Machine-learning estimates, not calculations

| Crystal | Case | Method | Migration barrier [eV] |
|---|---|---|---|
| gallium monophosphide (GaP) | diffusion of gallium-site cadmium via gallium vacancies, charge state -4 | ML-r2SCAN | 2.09 |
| bixbyite diindium trioxide | carbon hopping between interstitial positions, charge state +4 | surrogate r2SCAN | 1.7 |